Surrogate-model predictions

Calculations on a CuAu3(110)/ZrRh3(100) junction with ML-estimated r2SCAN+rVV10 yield a work of separation of 3.52 J/m².
Calculations on a LaTe(100)/A15 W(100) junction with ML-estimated r2SCAN+rVV10 yield a work of separation of 2.12 J/m².
With ML-estimated r2SCAN+rVV10, we obtain for P63/mmc Ti3SiC2(0001) on Fd-3m YIr2(111) a work of separation of 4.75 J/m².
Calculations on a Ni3S2(01-12)/MgTe2(110) junction with ML-estimated r2SCAN+rVV10 (remark: this method failed a lab check: work of separation) yield a work of separation of 1.14 J/m².
With ML-estimated r2SCAN+rVV10, we obtain for a ZrSi2(001)/LaCu2(0001) junction a work of separation of 2.88 J/m².
With ML-estimated r2SCAN+rVV10, we obtain for a Ni3Sn4(100)/NbTe2(20-1) junction a work of separation of 1.43 J/m².
Calculations on a LiGa(110)/Ti5Te4(100) junction with ML-estimated r2SCAN+rVV10 yield a work of separation of 0.72 J/m².
Calculations on a TiSi2(010) (Fddd)/WC(10-11) junction with ML-estimated r2SCAN+rVV10 yield a work of separation of 3.7 J/m².
Calculations on P4/nmm HfSiS(001) on Fm-3m TiN(100) with ML-estimated r2SCAN+rVV10 yield a work of separation of 0.82 J/m².
With ML-estimated r2SCAN+rVV10, we obtain for I4/mmm Ba2ZnN2(001) on Fm-3m NaF(100) a work of separation of 0.36 J/m².
Calculations on a Ti2AlN(10-10)/orthorhombic perovskite BaTiO3(100) junction with ML-estimated r2SCAN+rVV10 (remark: this method failed a lab check: work of separation) yield a work of separation of 1.68 J/m².
With ML-estimated r2SCAN+rVV10, we obtain for R3m GeTe(11-20) on Fm-3m RbH(110) a work of separation of 0.76 J/m².
With ML-estimated r2SCAN+rVV10, we obtain for a Be(0001)/WS2(0001) junction (remark: this method failed a lab check: work of separation) a work of separation of 0.25 J/m².
With ML-estimated r2SCAN+rVV10, we obtain for a B6O(01-12)/TiS3(001) junction a work of separation of 2.17 J/m².
With ML-estimated r2SCAN+rVV10, we obtain for I4/mmm WSi2(001) on Fd-3m Ge(100) (remark: this method failed a lab check: work of separation) a work of separation of 2.1 J/m².
Calculations on a Sr(0001)/Ti5Si3(0001) junction with ML-estimated r2SCAN+rVV10 yield a work of separation of 2.02 J/m².